Task: estimate the ML-r2SCAN+D3 result for a-As0.44Se0.4Sb0.16 (remark: a learned potential made the glass).
Answer: ΔEf -0.01 eV atom⁻¹